Surrogate-model predictions

[ML-estimated r2SCAN+rVV10] monoclinic Ta2Se3 (10-1) with a cubic trimolybdenum silicide (100) overlayer: ideal work of separation (W_sep) = 1.77 J/m²